Wherever a method is named below, the value is a machine-learned estimate of what it would give, not a calculation or measurement. Some random noise has been added.

The estimated r2SCAN functional places the interface segregation energy for B on the Si sublattice where amorphous Y0.8Sr0.2O1.4 meets Si(001) (remark: an idealized interface; a learned potential made the glass) at about -0.4 eV.
In this work, the binding energy Eb for neutral defects (energy cost of separating the pair) for substitutional Fe adjacent to substitutional Zr (Fe_Si–Zr_Si) in Si (silicon) at the estimated HSE06 level is 1.7 eV.
Entry for C on Ge's site next to Na on Ge's site in zinc-blende SiGe (F-43m, an ordered alloy): estimated HSE06 E_bind for neutral pair from neutral constituents (positive = bound) = 0.17 eV.
Note on a film of CuAu(101) on Zr-terminated ZrB2(0001) with 6.4 atoms of S per square nanometre at the interface (remark: this method has passed no lab check, and failed one on pairs that react): impurity-modified work of separation with estimated r²SCAN+rVV10 is 1.1 J/m².
In this work, the binding energy (positive if they attract) (between neutral defects) for the Y–Mo complex (Y_{Si}–Mo_{Si}) in Si at the estimated HSE06 level is 2.84 eV.
The estimated HSE06 number for the trap binding energy (last interstitial only, all species neutral, positive if trapped) of the complex formed when a single Pd interstitial joins a vacancy with one Se on neighbouring lattice sites in Ge (germanium) is 2.8 eV.
Based on estimated r2SCAN, the dopant segregation energy (best interface site relative to the semiconductor interior, negative if the interface is preferred) for the Li interstitial at the buried interface of amorphous Ca0.8Ge0.2O1.2-covered SiGe(001) (remark: an idealized interface; a learned potential made the glass) is estimated at -1.3 eV.
The estimated HSE06 number for the binding energy (positive if they attract) (between neutral defects) of the complex formed by Te at a substitutional site and Cr in an interstitial position in α-germanium is 0.41 eV.
